Surrogate-model predictions

| compound | space group | case | theory | remark | result |
|---|---|---|---|---|---|
| bulk hexagonal BN | - | first-neighbour pair formed by Mo occupying one B site and one N atom in place of a host B atom | surrogate HSE06 | shallow levels aren't counted | ε(+3/+2) referenced to the valence band edge 0.34 eV |
| monoclinic ZrO2 | P21/c | complex of C in place of one Zr atom and an O atom at an interstitial site | ML-predicted HSE06 | shallow levels aren't counted | thermodynamic charge transition level (+3/+2) from the valence band 0.49 eV |
| 4H-SiC | - | C vacancy beside In in place of one C atom | estimated HSE06 | - | binding energy (positive if they attract) (In_C(-1) + v_C(+2) → In_C–v_C(+1)) 2.9 eV |
| beta-Si3N4 | - | complex of strontium substituting for silicon and a V_N vacancy | ML-HSE06 | - | pair binding energy for a Fermi level at mid-gap 4.19 eV |
| sapphire (Al2O3) | - | Mo on Al's site next to interstitial Na | ML-estimated HSE06 | shallow levels aren't counted | transition level above valence band (-2/-3) 7.98 eV |
| α-quartz SiO2 | P3221 | Sn_Si substitution beside an As_O substitution | ML-estimated HSE06 | shallow levels aren't counted | +3/+2 ionization level above the VBM 0.96 eV |
| 2H-MoS2 | - | 1NN complex of substitutional Ba on the Mo site with a single S vacancy | estimated HSE06 | - | reaction energy gain for Ba_Mo(-2) + v_S(0) → Ba_Mo–v_S(-2) 1.11 eV |
| diamond-cubic Ge | - | interstitial O immediately neighbouring a single C interstitial | ML-predicted HSE06 | - | binding energy with pair and constituents neutral 1.26 eV |
| A-type La2O3 | - | interstitial H beside a Mg atom occupying a La site | ML-predicted HSE06 | - | binding energy for all-neutral constituents 4.82 eV |
| cubic diamond (C) | - | nearest-neighbour pair of Cl occupying one C site and the Ge-on-C substitution | estimated HSE06 | - | defect-pair binding energy for Cl_C(+1) + Ge_C(0) → Cl_C–Ge_C(+1) 0.37 eV |
| monoclinic HfO2 | - | substitutional Te on the O site immediately neighbouring N substituting for O | estimated HSE06 | - | binding energy (attraction positive) for N_O(+1) + Te_O(+2) → N_O–Te_O(+3) 2.43 eV |
| tetragonal SrTiO3 | - | F in interstitial configuration carrying total charge -1 | surrogate r2SCAN | - | kinetic barrier to long-range diffusion 1.08 eV |
| bulk 2H-WSe2 | - | Sn in place of one W atom next to a Co interstitial | ML-estimated HSE06 | shallow levels aren't counted | depth of the 0/-1 level below the CBM 1.17 eV |
| SiGe, ordered as zinc blende (the real alloy is random) | - | Hf substituting for Ge in the first coordination shell of Au on the Ge sublattice | surrogate HSE06 | - | stabilization energy of the pair in Au_Ge(+1) + Hf_Ge(0) → Au_Ge–Hf_Ge(+1) 0.27 eV |
| bixbyite In2O3 | Ia-3 | Be on In's site next to Zn on In's site | ML-predicted HSE06 | - | binding energy for Be_In(-1) + Zn_In(-1) → Be_In–Zn_In(-2) -0.28 eV |
| wurtzite AlN | - | empty Al lattice site with a vacancy left by a missing Al atom as its nearest neighbour | estimated HSE06 | - | binding energy of the -5 complex -1.85 eV |
| fcc Ag | - | Ag-site Sb with an adjacent Ag vacancy | surrogate r2SCAN | - | hopping barrier for long-range diffusion 0.69 eV |
| zinc-blende ZnS | F-43m | 1NN complex of the Mg_Zn substitutional defect with Sr occupying one Zn site | ML-estimated HSE06 | - | binding energy (positive if they attract) (Fermi level at the conduction band's bottom) 0.02 eV |
| cuprite (copper(I) oxide) | - | Al on the Cu site adjacent to vanadium in an interstitial position | ML-DFT-HSE06 | shallow levels aren't counted | (0/+) charge transition level above the VBM 1.59 eV |
| orthorhombic Si2N2O | - | complex of the Sb-on-Si substitution and In on the Si sublattice at nearest-neighbour separation | surrogate HSE06 | shallow levels aren't counted | transition level above valence band (0/-2) 4.53 eV |
| zinc-blende GaSb | - | one Mo atom in place of a host Ga atom adjacent to one Si atom in place of a host Ga atom | surrogate HSE06 | shallow levels aren't counted | +1/0 thermodynamic level (from VBM) 0.42 eV |
| zinc-blende GaP | F-43m | Al at a Ga site paired with Br on the P site | ML-predicted HSE06 | - | binding energy (positive if they attract) (Al_Ga(0) + Br_P(+1) → Al_Ga–Br_P(+1)) 0.13 eV |
| zinc-blende GaAs | - | Si_Ga substitution next to an extra, interstitial sodium atom | ML-HSE06 | shallow levels aren't counted | ε(+2/0) − E_V 1.21 eV |
| silicon | - | sodium interstitial beside interstitial hydrogen | ML-HSE06 | shallow levels aren't counted | position of the +2/0 level above the VBM 0.14 eV |